# A fitted model's guesses for real and hypothetical materials (not simulated directly)

Calculations on P42/mnm MoO2(001) on C2/m Ga2O3(100) with ML-r²SCAN+rVV10 (remark: this method failed a lab check) yield an interfacial work of separation of 1.69 J/m².
Calculations on the NbCoTe3 bilayer with ML-r²SCAN+rVV10 (remark: this method failed a lab check) yield a work of adhesion of 0.344 J/m².
With ML-r²SCAN+rVV10, we obtain for RbNdSe2 (R-3m) a bulk modulus K of 38.3 GPa.
With ML-r²SCAN, we obtain for amorphous Y–Si–Sc–O–N (20 at.% Y, 13.5 at.% Si, 5 at.% Sc, 55.3 at.% O and 6.1 at.% N) (remark: a learned potential made the glass) a predicted gap with tail states of 3.81 eV.
With ML-r²SCAN, we obtain for tetragonal Ba8Zn3SiRh8 (P-42_1c) a G of 16.9 GPa.
Calculations on monoclinic KSrGeH5 (P2_1/m) (at 300 K) with ML-r²SCAN yield a lattice thermal conductivity without isotope scattering of 1.61 W m⁻¹ K⁻¹.
Calculations on the (100) surface plane of cubic CsNpO3 (Pm-3m) with ML-RPBE yield a RPBE-calculated nitrogen adsorption energy ΔE_N* of 3.39 eV.
Calculations on the point defect N_Se in tetragonal CuMg2AlSe4 (I-42m) with ML-DD-RSH-CAM (remark: further charges may be stable) yield an E(-/0) - E_VBM of 1.79 eV.
With ML-r²SCAN, we obtain for Nb2MnZn3 (R-3m) an unscreened plasma frequency of 2.34 eV.
With ML-r²SCAN+D3, we obtain for amorphous Ge33Si11Se37Te19 (remark: a learned potential made the glass) a predicted bandgap energy with band tails omitted of 1.40 eV.
Calculations on amorphous Al48Y29Nb23 oxide with ML-r²SCAN+rVV10 (remark: a learned potential made the glass) yield an E_form of -3.33 eV/atom.
With ML-r²SCAN, we obtain for the (100) surface of NaSnClF2 (P21/m) a surface energy per unit area of 0.16 J/m².
With ML-r²SCAN, we obtain for hexagonal Ni9Sn2As6Au3C4 (P6_3/mmc) a predicted bandgap energy of 0.00 eV.
Calculations on tetragonal AgBiCu2F8 (I422) with ML-r²SCAN yield an electron effective mass of 15.6 mₑ.
Calculations on triclinic Cu2Mn(AsO4)2 (P1) with ML-r²SCAN+U yield a G of 37.1 GPa.
With ML-r²SCAN, we obtain for the (105) surface plane of tetragonal Fe5Ni2 (I4/mmm) a vacuum work function of 4.75 eV.